Please note that all values here are machine-learned estimates of the indicated method's results, not actual calculations or measurements. Some random noise has been added.

Using estimated r2SCAN, we find that the relaxed interfacial work of separation for the interface between Sb(0001) and Nb-ended aluminium diboride-type NbB2(0001) containing 1.8 atoms of N per square nanometre (remark: not checked against measurements) is 1.5 J/m².
Based on estimated r2SCAN+rVV10, the relaxed separation energy per unit area for Rh(111) deposited over 6.0 H atoms per square nanometre on Sr-ended orthorhombic perovskite-type SrHfO3(101) (remark: this method failed a lab check: a work of adhesion's change between two substrates) is estimated at about 1.2 J/m².
This section concerns Rh(111) on TiSi(110) (FeB structure) with 1/2 ML of F between them (remark: this method has passed no lab check, and failed one on pairs that react), whose relaxed work of separation (cost per unit area of detaching the film, with the impurity on the more favourable face) in estimated r2SCAN+rVV10 is about 2.8 J/m².
We report the estimated r2SCAN+rVV10 impurity-modified work of separation for an interface holding H at an areal density of 4.2 nm^-2 between Sn(100) and rhombohedral trifluoride-type AlF3(01-12) (remark: this method failed a lab check: a work of adhesion's change between two substrates) as about 0.25 J/m².
Our estimated r2SCAN+rVV10 estimate of the work of separation after relaxation for Sn(100) deposited over 5.7 Cl atoms per square nanometre on B-ended aluminium diboride-type ScB2(11-21) (remark: this method has passed no lab check, and failed one on pairs that react) is 0.66 J/m2.
Within estimated r2SCAN, the film-substrate work of separation (including relaxation, with the impurity remaining on the surface where it is more stable) for the CuAu(101)/TaN(110) (rock salt structure) interface after the addition of 1.3e15 atoms/cm² of P (remark: not checked against measurements) comes to 1.0 J/m².
For a film of Mo(110) on CaF2(111) (fluorite structure) with N at a coverage of 0.55 ML at the interface (remark: this method failed a lab check: a work of adhesion's change between two substrates), the work of adhesion (energy per area to part the interface into relaxed surfaces, leaving the impurity where the energy is lower) expected from estimated r2SCAN+rVV10 is 0.3 J/m2.
Estimated r2SCAN predicts the impurity-modified work of separation for an interface holding S impurities at 9.5e14 cm⁻² between TiN(001) and Ti-ended TiB2(0001) (aluminium diboride structure) (remark: not checked against measurements) to be about 1.12 J/m².
Turning to a film of Ni(001) on HfO2(001) (baddeleyite structure) with Ti at a coverage of 0.33 ML at the interface (remark: not checked against measurements), the estimated r2SCAN interfacial work of separation amounts to about 1.7 J/m².
Evaluating the work of adhesion (energy per area to part the interface into relaxed surfaces, leaving the impurity where the energy is lower) for the Co(0001)/SrO-ended cubic perovskite-type SrTiO3(001) boundary decorated with H at a dose of 2.6e14 cm^-2 (remark: not checked against measurements) with estimated r2SCAN gives about 0.8 J/m².
If estimated r2SCAN is used for Ru(0001) on rock salt-type LiF(001) with F at an areal density of 12.7 nm^-2 between them (remark: not checked against measurements), the resulting relaxed interfacial work of separation is 0.2 J/m².
The relaxed adhesion energy (work per area to split the interface, minimized over which surface keeps the impurity) for the NiAl(110)/Y-ended YB2(11-21) (aluminium diboride structure) junction incorporating O at an areal density of 5.6 nm^-2 (remark: this method has passed no lab check, and failed one on pairs that react), according to estimated r2SCAN+rVV10, is about 0.6 J/m².
Evaluating the work of separation (relaxed separated slabs minus the joined interface, per unit area, with the impurity on its preferred side) for the interface between Tl(0001) and HfO2(210) (polar orthorhombic hafnia structure) containing H at 2.33 monolayer coverage (remark: this method failed a lab check: a work of adhesion's change between two substrates) with estimated r2SCAN+rVV10 gives 0.59 J/m2.
For the work of separation after relaxation for Zn(0001) on Ga2O3(100) (β-gallia structure) with N at 3/4 monolayer coverage between them (remark: this method failed a lab check: a work of adhesion's change between two substrates), the estimated r2SCAN+rVV10 value is about 0.18 J/m2.
According to estimated r2SCAN, the relaxed work of separation (cost per unit area of detaching the film, with the impurity on the more favourable face) for Re(0001) on X1 oxyorthosilicate-type La2SiO5(-101) with C impurities at 2.8e14 cm⁻² where the two meet (remark: not checked against measurements) equals about 1.12 J/m2.
The estimated r2SCAN result for the relaxed interfacial work of separation of Al(111) deposited over Cl at a coverage of 0.17 ML on N-ended antiperovskite-type Ti3AlN(001) (remark: not checked against measurements) is 0.7 J/m2.
